La<sub>2</sub>MgNi<sub>9</sub> intermetallic in #160
functional: ML-r2SCAN meta-GGA
bulk modulus B: 130 GPa

non-crystalline In<sub>2</sub>O<sub>3</sub>–TiO<sub>2</sub>–ZnO (29.9 mol% In<sub>2</sub>O<sub>3</sub>, 45.5 mol% TiO<sub>2</sub>, 24.7 mol% ZnO)
functional: ML-r2SCAN+rVV10
remark: a learned potential made the glass
Young modulus: 109 GPa

Ti3B2S2 in P-6m2, (11-20) surface
functional: ML-r2SCAN meta-GGA
specific surface energy: 2.1 J/m^2

BaLaO<sub>2</sub> (barium lanthanum oxide) in #6, (11-1) surface
functional: ML-r2SCAN meta-GGA
specific surface energy: 0.5 J/m^2

BeCd<sub>3</sub>Te<sub>4</sub> (beryllium cadmium telluride) in #215, neutral missing beryllium atom (v<sub>Be</sub>), Be-rich
functional: ML-r2SCAN+rVV10
E<sub>f</sub>: 2.4 eV

CuPd(110) on top of vanadium disilicide (11−21)
functional: ML-r2SCAN+rVV10
remark: this method failed a lab check
work of separation W<sub>sep</sub>: 3.7 J/m^2

CaAl<sub>2</sub>Cu<sub>3</sub>Pd<sub>2</sub>Au<sub>3</sub> in #107
functional: ML-r2SCAN meta-GGA
ΔH<sub>f</sub>: -0.5 eV/atom

diplatinum silicide on top of germanium(100)
functional: ML-r2SCAN with HSE06 band edges
remark: this method failed a lab check
E<sub>c</sub> − E<sub>F</sub> at the interface: 0.7 eV

AgAl5Se8 in C2
functional: ML-r2SCAN+rVV10
bulk modulus B: 44 GPa

WIr on top of silicon(111), with segregated Ge
functional: ML-r2SCAN with HSE06 band edges
remark: this method failed a lab check
E<sub>c</sub> − E<sub>F</sub> at the interface: 0.6 eV

MgZn<sub>2</sub> intermetallic in #194
functional: ML-r2SCAN meta-GGA
ρ(300 K): 12 μΩ·cm

face-centered cubic palladium(111) covered by rhombohedral antimony(01-15)
functional: ML-r2SCAN+rVV10
remark: this method failed a lab check
work of separation W<sub>sep</sub>: 2.4 J/m^2

C<sub>6</sub>H<sub>10</sub>GaN<sub>3</sub>O<sub>11</sub>As<sub>2</sub> in #15
functional: ML-r2SCAN+rVV10
hole effective mass: 13 m_e

InTe (indium telluride) in #1, (100) surface
functional: ML-r2SCAN+rVV10
specific surface energy: 0.4 J/m^2

AuAs<sub>2</sub> (gold arsenide) in #205
functional: ML-r2SCAN meta-GGA
remark: without LO-TO splitting
top zone-centre optical mode: 215 1/cm

N3Bi on amorphous ZrO2
functional: ML-r2SCAN meta-GGA
remark: a learned potential made the glass; this method failed a lab check
effective metal work function: 4.1 eV